Estimates from a network trained on simulations (not calculations).

Calculations on CdMnCrI4 (Imma) with ML-r2SCAN meta-GGA yield an average volume per atom of 34.9 Å3/atom.

With ML-r2SCAN meta-GGA, we obtain for LaVGe3 (P6_3/mmc) an average volume per atom of 19.7 Å3/atom.

Calculations on Sr2La6Y2NiIr3 (I4/mmm) with ML-r2SCAN meta-GGA yield an average volume per atom of 32.5 Å3/atom.

Calculations on PrScS3 (Pnma) with ML-r2SCAN meta-GGA yield an average volume per atom of 22.3 Å3/atom.

Calculations on BaSr2In6O12 (Cm) with ML-HSE06 hybrid DFT yield an average volume per atom of 14.2 Å3/atom.

With ML-r2SCAN meta-GGA, we obtain for Fe2NiPt16Rh3 (C2/m) an average volume per atom of 14.7 Å3/atom.

With ML-r2SCAN meta-GGA, we obtain for Zn15ReO8Te8 (C2) an average volume per atom of 19.6 Å3/atom.

With ML-r2SCAN+rVV10, we obtain for NbF5 (I4/m) an average volume per atom of 14.1 Å3/atom.